# Machine-learning estimates for possibly hypothetical materials

ML-r2SCAN+U gives Fe2SiS5 [Cmcm, no. 63] an elastic constant (C12) of 18 GPa.
ML-r2SCAN+rVV10 predicts that BaTm2Se4 [Pnma, no. 62] has an elastic constant (C12) of 35 GPa.
ML-r2SCAN gives Ba3Sr4Au4 [Immm] an elastic constant (C12) of 20 GPa.
ML-r2SCAN gives ScNiPdAl [C2/c, no. 15] an elastic constant (C12) of 108 GPa.
ML-r2SCAN predicts that laurionite-type barium hydroxychloride has an elastic constant (C12) of 25 GPa.
ML-r2SCAN predicts that AuRuAg [I4mm, no. 107] has an elastic constant (C12) of 105 GPa.
ML-r2SCAN gives Ba2AgRu3 [Imm2] an elastic constant (C12) of 47 GPa.
ML-r2SCAN+rVV10 predicts that Te6Mo2W5Se4S4 [P-1, no. 2] has an elastic constant (C12) of 36 GPa.